Approximate values from a learned model for possibly hypothetical materials (not first-principles results):

When ScCu2Ga on H-terminated diamond(001) is calculated with ML-r²SCAN, the interface energy is 1.36 J/m².
When the CuNb₃O₈(1 0 0) surface (P2₁/c) is calculated with ML-r²SCAN, the surface energy is 0.75 J/m².
We ran ML-r2SCAN with HSE06 band edges on P vacancy in Zr3P4 (I-43d) (remark: further charges may be stable) and found that its transition level above valence band (+1/0) is 0.39 eV.
We ran ML-r²SCAN on MgPdSn₃ (C2/m) and found that its formation energy is -0.21 eV per atom.
We ran ML-HSE on vanadium on the hafnium site in Hf₂TiS₆ (C2/m) (remark: further charges may be stable) and found that its transition level above valence band (0/-1) is 0.36 eV.
When CsLiS (P4/nmm) is calculated with ML-HSE, the electronic permittivity is 3.73.
When CuIn₃Sb₂Te₂ (P4̄m2) (temperature: 300 K) is calculated with ML-r²SCAN, the isotopically pure lattice thermal conductivity is 7.3 W/(m K).
We ran ML-HSE on ScHTe (P213) and found that its estimated band gap is 1.86 eV.
When Cu3Au(111) on Si2N2O(110) (sinoite structure) is calculated with ML-r2SCAN+rVV10 with HSE06 band edges, the electron barrier is 4.34 eV.
When a PtSi₃/a-ZrO₂ stack is calculated with ML-r²SCAN (remark: a learned potential made the glass; this method failed a lab check), the effective work function is 3.87 eV.
When La₂PdGa₃ (Fmmm) is calculated with ML-r²SCAN, the plasma frequency is 2.92 eV.
When Sr₈N₄S (F4̄3m) is calculated with ML-r2SCAN+rVV10, the bulk modulus is 41.3 GPa.
When cubic NaCl (100) grown on cubic SrTiO₃ (110) is calculated with ML-r2SCAN+rVV10 with HSE06 band edges, the valence offset (film less substrate) is -0.86 eV.
When a-NbAlOH (atomic ratio Nb:Al:O:H = 57:25:3:15, mass density 2.075 g cm⁻³) is calculated with ML-r²SCAN (remark: a learned potential made the glass), the static dielectric constant is 16.3.
When K₅Sc₃AtN₂Cl₇ (Cc) is calculated with ML-HSE, the estimated band gap is 3.29 eV.
We ran ML-r2SCAN+rVV10 on Na (110) on rutile-type IrO₂ (110) (remark: this method failed a lab check) and found that its work of separation is 2.52 J/m².
When bilayer LuS3 is calculated with ML-r2SCAN+rVV10 (remark: this method failed a lab check), the work of separation is 0.353 J/m².
We ran ML-r2SCAN and HSE06 on YbMnF₇ (P2₁) and found that its electronic permittivity is 2.45.
When the Mg(BrO₃)₂·H₂O(0 1 1) surface (P2₁/c) is calculated with ML-r²SCAN, the ionization energy is 7.51 eV.
When the tetragonal Sn (101)/rhombohedral As (0001) interface is calculated with ML-r2SCAN+rVV10 (remark: this method failed a lab check), the work of separation is 0.55 J/m².
We ran ML-r²SCAN on the Cs₂Mg₂Zn₂CdS₇(1 0 1) surface (I4̄) and found that its ionization energy is 4.48 eV.
We ran ML-r2SCAN+rVV10 on K2NaInSb2 (Ibam) (remark: without LO-TO splitting) and found that its highest zone-center phonon is 191 cm⁻¹.
We ran ML-r²SCAN on Li₄Be₈InB₃O₁₆ (P6̄) and found that its static dielectric constant is 7.6.
We ran ML-r2SCAN+rVV10 on InSiSnGe₂Bi (P31m) and found that its formation energy is 0.08 eV per atom.